{"formula": "WS2 monolayer in contact with ZrSiSe", "xc": "ML-r²SCAN+rVV10", "W_ad (unrelaxed) [J/m^2]": 0.30}
{"formula": "monolayer SnSe2 on TiC(100)", "xc": "ML-r²SCAN+rVV10", "W_ad (unrelaxed) [J/m^2]": 0.62}
{"formula": "WS2 monolayer in contact with NiTe2", "xc": "ML-r²SCAN+rVV10", "W_ad (unrelaxed) [J/m^2]": 0.29}
{"formula": "PtS2 monolayer in contact with Cd(0001)", "xc": "ML-r²SCAN+rVV10", "W_ad (unrelaxed) [J/m^2]": 0.58}
{"formula": "α-In2Se3 monolayer (octahedral In down) in contact with Sc(10-10)", "xc": "ML-r²SCAN+rVV10", "W_ad (unrelaxed) [J/m^2]": 6.60}
{"formula": "monolayer SnSe on ZrSiS", "xc": "ML-r²SCAN+rVV10", "W_ad (unrelaxed) [J/m^2]": 0.39}
{"formula": "monolayer PtS2 on Td-MoTe2", "xc": "ML-r²SCAN+rVV10", "W_ad (unrelaxed) [J/m^2]": 0.29}
{"formula": "monolayer MoSSe (S side down) on Zr(0001)", "xc": "ML-r²SCAN+rVV10", "W_ad (unrelaxed) [J/m^2]": 3.19}
{"formula": "phosphorene monolayer in contact with IrO2(110)", "xc": "ML-r²SCAN+rVV10", "W_ad (unrelaxed) [J/m^2]": 2.65}
{"formula": "Bi2Te3 monolayer in contact with RuAl(110)", "xc": "ML-r²SCAN+rVV10", "W_ad (unrelaxed) [J/m^2]": 2.33}
{"formula": "monolayer WSSe (Se side down) on VN(100)", "xc": "ML-r²SCAN+rVV10", "W_ad (unrelaxed) [J/m^2]": 0.51}
{"formula": "GaS monolayer in contact with Pt(100)", "xc": "ML-r²SCAN+rVV10", "W_ad (unrelaxed) [J/m^2]": 1.28}
{"formula": "WSSe monolayer (S side down) in contact with NbN(100)", "xc": "ML-r²SCAN+rVV10", "W_ad (unrelaxed) [J/m^2]": 1.13}
{"formula": "MoS2 monolayer in contact with AuIn2(111)", "xc": "ML-r²SCAN+rVV10", "W_ad (unrelaxed) [J/m^2]": 0.47}
{"formula": "WSi2N4 monolayer in contact with Ga(010)", "xc": "ML-r²SCAN+rVV10", "W_ad (unrelaxed) [J/m^2]": 0.26}
{"formula": "BiOI monolayer in contact with NbSe2", "xc": "ML-r²SCAN+rVV10", "W_ad (unrelaxed) [J/m^2]": 0.24}
{"formula": "WS2 monolayer in contact with Mg(0001)", "xc": "ML-r²SCAN+rVV10", "W_ad (unrelaxed) [J/m^2]": 0.46}
{"formula": "ZrSe2 monolayer in contact with Cu(100)", "xc": "ML-r²SCAN+rVV10", "W_ad (unrelaxed) [J/m^2]": 1.08}
{"formula": "monolayer GaSe on NiSi2(110)", "xc": "ML-r²SCAN+rVV10", "W_ad (unrelaxed) [J/m^2]": 0.33}
{"formula": "monolayer ZrSe3 on Al(111)", "xc": "ML-r²SCAN+rVV10", "W_ad (unrelaxed) [J/m^2]": 0.98}
{"formula": "monolayer SnSe2 on Nb(110)", "xc": "ML-r²SCAN+rVV10", "W_ad (unrelaxed) [J/m^2]": 6.89}
{"formula": "MoSi2N4 monolayer in contact with Pt3Sn(111)", "xc": "ML-r²SCAN+rVV10", "W_ad (unrelaxed) [J/m^2]": 0.47}
{"formula": "monolayer GeSe on Pd(111)", "xc": "ML-r²SCAN+rVV10", "W_ad (unrelaxed) [J/m^2]": 2.26}
{"formula": "ZrS2 monolayer in contact with ZrSiSe", "xc": "ML-r²SCAN+rVV10", "W_ad (unrelaxed) [J/m^2]": 0.26}